Estimated by a model fitted to DFT

formula; space group; system; functional; remark; (2+/+) double donor level above the valence band [eV]
CuAu-I ordered InGaAs2; P-4m2; Br on As's site next to Nb on In's site, an ordered alloy; ML-predicted HSE06; shallow levels aren't counted; 0.6
beta-SiC; -; nearest-neighbor La_{C}–As_{Si} pair; ML-estimated HSE06; shallow levels aren't counted; 0.85